Approximate values: calculated results with some random noise added.

Density functional theory with approximate r²SCAN puts the segregation energy (from the interior of GaAs) for the B-on-Al or B-on-Ga substitutional defect at the interface of AlAs on (001) GaAs (1.56×10¹⁴/cm²) at about 0.07 eV.
With the approximate r²SCAN functional, the segregation energy (from the interior of Si0.75Ge0.25) for interstitial lithium at the interface of silicon grown on (001)-oriented Si$_{0.75}$Ge$_{0.25}$ (1.66×10¹⁴/cm²) (remark: the alloy is an ordered stand-in) works out to about 0.07 eV.
For Mg_Ge or Mg_Si at the Si$_{0.75}$Ge$_{0.25}$/Si(110) interface (1.19×10¹⁴/cm²) (remark: another sort of site lies lower; the alloy is an ordered stand-in), approximate r²SCAN gives the segregation energy (from the interior of Si0.75Ge0.25) as -0.04 eV.
Going by approximate r²SCAN, the segregation energy (from the interior of In0.5Al0.5P) for beryllium incorporated on aluminum, gallium or indium sites at the interface between In$_{0.5}$Al$_{0.5}$P and the In$_{0.5}$Ga$_{0.5}$P(001) substrate (0.78×10¹⁴/cm²) should be -0.18 eV.
Here the segregation energy (from the interior of Si) for Ga_Ge or Ga_Si at the Si$_{0.5}$Ge$_{0.5}$/Si(110) interface (1.19×10¹⁴/cm²) (remark: the alloy is an ordered stand-in) is given by approximate HSE06 as -0.33 eV.
For interstitial chlorine at the interface of silicon grown on (001)-oriented Si$_{0.75}$Ge$_{0.25}$ (1.66×10¹⁴/cm²) (remark: the alloy is an ordered stand-in), the segregation energy (from the interior of Si) expected from approximate HSE06 is about -0.03 eV.
The approximate r²SCAN prediction for the segregation energy (from the interior of In0.5Ga0.5As) of the Fe-on-Ga or Fe-on-In substitutional defect at the interface of In$_{0.5}$Ga$_{0.5}$As on (001) InP (1.43×10¹⁴/cm²) is about 0.0 eV.
We consider N_Ge or N_Si at the Si$_{0.5}$Ge$_{0.5}$/Si(110) interface (1.19×10¹⁴/cm²) (remark: another sort of site lies lower; the alloy is an ordered stand-in), for which the approximate r²SCAN segregation energy (from the interior of Si0.5Ge0.5) is about -0.03 eV.
Estimated segregation energy (from the interior of In0.5Ga0.5As) for magnesium incorporated on aluminum, gallium or indium sites at the interface between In$_{0.5}$Al$_{0.5}$As and the In$_{0.5}$Ga$_{0.5}$As(001) substrate (1.44×10¹⁴/cm²) (approximate HSE06): about 0.0 eV.
We report the approximate r²SCAN segregation energy (from the interior of Si) for an interfacial Te_Ge or Te_Si defect in the Ge/Si(001) heterostructure (0.84×10¹⁴/cm²) as about -0.03 eV.
The approximate r²SCAN value of the segregation energy (from the interior of Si) for Mg_Ge or Mg_Si at the Si$_{0.5}$Ge$_{0.5}$/Si(001) interface (1.69×10¹⁴/cm²) (remark: the alloy is an ordered stand-in) is -0.44 eV.
The approximate r²SCAN prediction for the segregation energy (from the interior of Si) of Al in place of Si at the interface of GaP on Si(001) (1.69×10¹⁴ per cm²) is about -1.04 eV.
Note on Cd in place of Al, Ga or In at the interface of In0.5Al0.5As on In0.5Ga0.5As(001) (1.44×10¹⁴ per cm²): segregation energy (from the interior of In0.5Al0.5As) with approximate HSE06 is -0.2 eV.
The approximate r²SCAN number for the segregation energy (from the interior of InP) of the Mn-on-Ga or Mn-on-In substitutional defect at the interface of In$_{0.5}$Ga$_{0.5}$As on (001) InP (1.43×10¹⁴/cm²) is about -0.13 eV.
The segregation energy (from the interior of Ge) obtained with approximate r²SCAN for interstitial Na at the Ge/Si(001) interface (1.69×10¹⁴/cm²) is -0.11 eV.
The value we adopt for the approximate HSE06 segregation energy (from the interior of In0.5Ga0.5As) of N in place of As or P at the interface of In0.5Ga0.5As on InP(001) (1.43×10¹⁴ per cm²) is -0.1 eV.
Result for S_Ge or S_Si at the Si$_{0.75}$Ge$_{0.25}$/Si(110) interface (0.6×10¹⁴/cm²) (remark: the alloy is an ordered stand-in), approximate r²SCAN level, segregation energy (from the interior of Si0.75Ge0.25): 0.03 eV.
